Approximate values from a learned model for real and hypothetical materials.

formula & space group & method & refractive index at long wavelengths \\
\hline
Ho2SiO4S & Pbcm & ML-r2SCAN shifted to the HSE06 gap & 2.07 \\
triclinic C10H6Br2O2Re3 & P-1, No. 2 & ML-r2SCAN+rVV10 shifted to the HSE06 gap & 2.17 \\
orthorhombic SrCu2S2 & Pnma, No. 62 & ML-r2SCAN shifted to the HSE06 gap & 2.68 \\
rhombohedral Cu2Cd3P10 & R3m, No. 160 & ML-r2SCAN shifted to the HSE06 gap & 3.31 \\